Rough figures, taken from calculations and perturbed at random

According to approximate HSE06, F on O's site next to a vacancy of Al in θ-Al2O3 has a thermodynamic charge transition level (0/-1) from the valence band of 1.39 eV.
According to approximate HSE06, N on O's site next to interstitial H in polar orthorhombic HfO2 (remark: the host may rearrange around N_O–H_i(+6); N_O–H_i(+6) may not be converged) has a +6/+4 level, VBM-referenced of 0.64 eV.
At the approximate HSE06 level, the C_O-H_i pair in quartz (SiO2) (P3221) shows a neutral binding energy of 4.54 eV.
At the approximate HSE06 level, a niobium atom occupying a zirconium site beside nitrogen substituting for oxygen in monoclinic ZrO2 (remark: N_O–Nb_Zr(+5) may not be converged) shows a +5/+3 thermodynamic level (from VBM) of 1.3 eV.
At the approximate r2SCAN level, the interstitial Cr atom with charge +3 in rutile SnO2 (unpaired electrons: 3) (remark: By the program's test, r2SCAN's top is a crossing of two electronic states, and not a smooth saddle) shows an energy barrier for diffusion (excluding formation) (along [0 0 1]) of 1.7 eV.
At the approximate r2SCAN level, Cl atom at an interstitial site [+1] in wurtzite BeO shows an activation energy for migration (within the (0 0 1) plane) of 1.79 eV.
According to approximate r2SCAN, vacancy-mediated Si diffusion in In2O3 (Ia-3) (bixbyite, on In's site, paired with a vacancy of In, charge -2) has a migration barrier (in all three dimensions) of 1.71 eV.
According to approximate HSE06, interstitial H next to interstitial H in rhombohedral LaAlO3 (R-3c) has a binding energy (positive if they attract) (H_i(-1) + H_i(+1) → H_i–H_i(0)) of 1.74 eV.
According to approximate HSE06, As occupying one Si site with P occupying one Ge site as its nearest neighbour in zinc-blende SiGe (an ordered alloy) (remark: As_Si–P_Ge can rearrange into a lower defect) has a pair binding energy (As_Si(+1) + P_Ge(+1) + e⁻ → As_Si–P_Ge(+1)) of 0.23 eV.
At the approximate HSE06 level, substitutional P on the Si sublattice beside N on the O site in zircon-type HfSiO4 (remark: N_O–P_Si(+5) may not be converged) shows a complex binding energy for total charge +5 of -0.66 eV.
According to approximate HSE06, F on the N sublattice in the first coordination shell of Ca occupying one Ga site in wurtzite GaN has a charge-conserving binding energy for Ca_Ga(-1) + F_N(0) → Ca_Ga–F_N(-1) of 1.27 eV.
At the approximate HSE06 level, Ge_Ga bound to a nearest-neighbour Ga vacancy in charge state -2 in zinc-blende GaSb shows a kinetic barrier to long-range diffusion (in all three dimensions) of 2.04 eV.
At the approximate HSE06 level, Al on Ti's site next to a vacancy of O in anatase TiO2 (I41/amd) shows a thermodynamic +2/+1 level above the valence band of 0.9 eV.
At the approximate HSE06 level, As on B's site next to Si on B's site in c-BAs shows a binding energy with the Fermi level at the valence band's top of -0.8 eV.
According to approximate HSE06, the first-neighbour pair formed by Ag substituting for Zn and the Na_Zn substitutional defect in B4 ZnO (remark: a level of Na_Zn may be missing) has a binding energy (positive if they attract) (Fermi level at the conduction band's bottom) of -0.67 eV.
At the approximate HSE06 level, the 1NN complex of F on the S sublattice with one C atom in place of a host S atom in bulk 2H-MoS2 shows an energy released by the reaction C_S(-1) + F_S(-1) → C_S–F_S(-2) of 1.09 eV.
At the approximate HSE06 level, a complex of Zr substituting for Al and substitutional Zr on the Al site at nearest-neighbour separation in wurtzite AlN shows a binding energy of the pair in charge state -2 of 1.41 eV.
At the approximate r2SCAN level, the 0 state of vacancy-assisted N on C sites (with V_C) in C (Fd-3m) (diamond-cubic, unpaired electrons: 1) shows a rate-limiting migration barrier (in all three dimensions) of 5.69 eV.
At the approximate HSE06 level, B in place of one C atom paired with a B_Si substitution in 4H-SiC shows a binding energy for B_C(-1) + B_Si(-1) → B_C–B_Si(-2) of -0.11 eV.
According to approximate HSE06, the As_Ge-N_O pair in rutile GeO2 (remark: As_Ge–N_O(+4) has rearranged away from the named sites; As_Ge–N_O(+4) may not be converged) has a binding energy (attraction positive) for As_Ge(+1) + N_O(+3) → As_Ge–N_O(+4) of 0.34 eV.
At the approximate HSE06 level, the nearest-neighbour configuration of one H atom in an interstitial position and Al at a site normally held by Mg in MgO (Fm-3m) shows a reaction energy gain for Al_Mg(+1) + H_i(-1) → Al_Mg–H_i(0) of 0.89 eV.
At the approximate r2SCAN level, Au migration by the vacancy mechanism in NiSi2 (Fm-3m) (fluorite-type, on Ni's site, paired with a vacancy of Ni) (remark: In r2SCAN the search met a form with two or more host atoms on other elements' sites, 3.1 eV under the path's top) shows a diffusion barrier (in all three dimensions) of 3.91 eV.
According to approximate HSE06, the 1NN complex of one Cl atom in place of a host S atom with the Re_W substitutional defect in bulk 2H-WS2 (remark: at or just beyond a band edge in HSE06) has a transition level above valence band (+2/+1) of -0.01 eV.
According to approximate HSE06, Se_S bound to a nearest-neighbour S vacancy, q = +2 in ZnS (zinc-blende) has a hopping barrier for long-range diffusion (in all three dimensions) of 1.22 eV.
According to approximate HSE06, the V_O defect paired with the Ti_Ga substitutional defect at nearest-neighbour distance in beta-Ga2O3 has a binding energy (positive if they attract) (Ti_Ga(+1) + v_O(+2) → Ti_Ga–v_O(+3)) of -0.62 eV.
According to approximate HSE06, the 1NN complex of N occupying one O site with a vacancy left by a missing Sc atom in bixbyite Sc2O3 has a binding energy for N_O(+4) + v_Sc(0) → N_O–v_Sc(+4) of 5.32 eV.
According to approximate HSE06, an empty O lattice site in the first coordination shell of Mg at a site normally held by Zn in InGaZnO4 (P2/m) (an ordered alloy) has a charge-neutral pair binding energy of -0.7 eV.
According to approximate HSE06, F at a site normally held by O with substitutional Ge on the Y site as its nearest neighbour in bixbyite Y2O3 (remark: some electrons of F_O–Ge_Y(-4) may be the host's own; the host may rearrange around F_O–Ge_Y(-4); some electrons of Ge_Y(-3) may be the host's own) has a binding energy for F_O(-1) + Ge_Y(-3) → F_O–Ge_Y(-4) of 0.99 eV.
According to approximate HSE06, an Ag_Si substitution in c-Si has a E(-1/-2) − E_VBM of 0.9 eV.
According to approximate r2SCAN, interstitial iron diffusion in Y3Al5O12 (Ia-3d) (garnet, charge +3, unpaired electrons: 5) has a migration barrier (in all three dimensions) of 1.32 eV.
At the approximate r2SCAN level, Ti_int(+4) in rhombohedral LiTaO3 shows a long-range migration barrier (in all three dimensions) of 3.01 eV.
According to approximate r2SCAN, the 0 state of Ni(i) in zinc-blende InP has a hopping barrier for long-range diffusion (in all three dimensions) of 1.08 eV.